Predictions of a model fitted to DFT for known or invented materials.

With ML-r²SCAN on a learned potential's paths, we obtain for S migration by the vacancy mechanism in BaS (space group Fm-3m) (charge: -2, path: the easiest) a migration barrier of 1.5 eV.